MgInFeO4 (Imma) was studied in ML-PBEsol+U, where its ε(0) equals 13.1.

tetragonal AgYTe2 (#122) was studied in ML-r2SCAN+rVV10, where its ε(0) equals 9.5.

TeO3 (P63/m) was studied in ML-DFT-r2SCAN, where its ε(0) equals 7.3.

Within ML-DFT-HSE06, pyrochlore Pr2Sn2O7 is found to have an ε(0) of 16.2.

orthorhombic Ba3SrS4 (#65) was studied in ML-r2SCAN and r2SCAN+rVV10, where its ε(0) equals 13.0.

Within ML-r2SCANh, rhombohedral Ba2Sn2SbP3 (#148) is found to have an ε(0) of 16.7.

Ag2InBS4 (I-4) was studied in ML-DFT-r2SCAN, where its ε(0) equals 10.0.

Within ML-DFT-r2SCAN, BaGa2Si2O8 (C2/c) is found to have an ε(0) of 8.0.

monoclinic Na2Er2Al2TeO10 (#14) was studied in ML-DFT-r2SCAN, where its ε(0) equals 11.5.

GeTa(PO4)3 (R3c) was studied in ML-DFT-r2SCAN, where its ε(0) equals 8.2.

Within ML-r2SCAN+U and HSE06, triclinic Ba2Mo4As3P3O24 (#2) is found to have an ε(0) of 10.6.

MnTa2S6 (P-1) was studied in ML-r2SCAN and r2SCAN+rVV10, where its ε(0) equals 18.6.

Within ML-r2SCAN+U and HSE06, orthorhombic SrCaGaF7 (#62) is found to have an ε(0) of 8.2.

Within ML-r2SCAN and r2SCAN+rVV10, tetragonal Ba2Ca2Bi2S (#139) is found to have an ε(0) of 24.9.

Within ML-r2SCAN+U and HSE06, hexagonal NiMgTi2O6 (#186) is found to have an ε(0) of 23.1.

orthorhombic AgV3O8 (#72) was studied in ML-DFT-r2SCAN, where its ε(0) equals 21.2.

Within ML-r2SCAN and r2SCAN+rVV10, Mg2Ga5Si6As5 (P2) is found to have an ε(0) of 13.7.

Within ML-DFT-r2SCAN, orthorhombic InCo3CuBiS6 (#33) is found to have an ε(0) of 17.2.

Within ML-r2SCAN+rVV10, rhombohedral Rb2Sc3Bi3S10 (#161) is found to have an ε(0) of 27.1.

monoclinic Li2CdSnS4 (#7) was studied in ML-DFT-r2SCAN, where its ε(0) equals 7.4.

Within ML-DFT-r2SCAN, rhombohedral BeTiO3 (#148) is found to have an ε(0) of 23.3.

orthorhombic BaMn14HgGe7S30 (#62) was studied in ML-r2SCAN+rVV10, where its ε(0) equals 14.8.

Within ML-DFT-r2SCAN, Cu3Si2AgHg2Se8 (P1) is found to have an ε(0) of 15.7.

Within ML-DFT-r2SCAN, orthorhombic TiSnN2 (#33) is found to have an ε(0) of 21.8.

Within ML-r2SCAN+U+rVV10 and HSE06, Tl7Fe3Cl21O9F4 (Cm) is found to have an ε(0) of 8.7.

monoclinic Ag2CuAlO4 (#10) was studied in ML-r2SCAN and HSE06, where its ε(0) equals 11.5.

rhombohedral NaAtF6 (#148) was studied in ML-DFT-r2SCAN, where its ε(0) equals 5.75.

Within ML-r2SCAN+U+rVV10, with HSE06's ε∞, monoclinic Co2Ta2O7 (#12) is found to have an ε(0) of 11.8.

triclinic ZrSiB3O3 (#2) was studied in ML-r2SCANh, where its ε(0) equals 10.9.

Within ML-r2SCAN+U and HSE06, Cs2SnIn2O6Br2 (Cmm2) is found to have an ε(0) of 8.0.

orthorhombic CsCu2O2 (#62) was studied in ML-r2SCAN and HSE06, where its ε(0) equals 7.3.

Within ML-r2SCAN and r2SCAN+rVV10, tetragonal AgY5Se8 (#111) is found to have an ε(0) of 18.2.